# Surrogate-model predictions for possibly hypothetical materials (not simulated directly)

ML-r²SCAN run on triplite-type Cd2PO4F finished: estimated band gap = 3.1 eV
ML-r²SCAN run on monoclinic Mo8Ta3 (C2/m) finished: estimated band gap = 0.0 eV
ML-r²SCAN+D4 run on orthorhombic V2HgO6 (Fmm2) finished: estimated band gap = 2.2 eV
ML-rev-vdW-DF2 run on trigonal Bi7S10I (P3m1) finished: estimated band gap = 0.9 eV
ML-r²SCAN run on monoclinic Cu3Rh2Ni4 (C2/m) finished: estimated band gap = 0.0 eV
ML-r²SCAN run on Cu2GaGe (Pmmn) finished: estimated band gap = 0.0 eV
ML-r²SCAN run on tetragonal ZrPbO3 (P4mm) finished: estimated band gap = 2.8 eV
ML-r²SCAN run on monoclinic Cr2KF7 (C2/c) finished: estimated band gap = 2.7 eV
ML-r²SCAN run on orthorhombic Au3Cu6Ir3Y (Imm2) finished: estimated band gap = 0.0 eV
ML-r²SCAN+rVV10 run on tetragonal Zn2MgTeSe2 (I-4m2) finished: estimated band gap = 2.0 eV
ML-r²SCAN run on hexagonal Al3CrZr2 (P6_3/mmc) finished: estimated band gap = 0.0 eV
ML-r²SCAN run on Y2Si2Pd14O35 (P32) finished: estimated band gap = 0.9 eV